Estimates for ideal, clean interfaces

[surrogate r2SCAN+rVV10] hexagonal HfB2(0001) on cubic ThTe(110): interface separation energy = 3.27 J m-2
[surrogate r2SCAN+rVV10] hexagonal LaZn5(10-10) on orthorhombic Ni2Si(101): interface separation energy = 3.13 J m-2
[surrogate r2SCAN+rVV10] tetragonal Ta2Ni(211) on cubic Al(111): interface separation energy = 4.15 J m-2
[surrogate r2SCAN+rVV10] tetragonal Cu2CdSnS4(001) on tetragonal MgAs4(100): interface separation energy = 0.71 J m-2